Surrogate-model predictions

ML-r²SCAN+rVV10 gives Pm-3m NbIr3(111) on P63/mmc MoTe2(0001) (remark: this method failed a lab check: work of separation) a work of separation per unit area of 1.46 J m-2.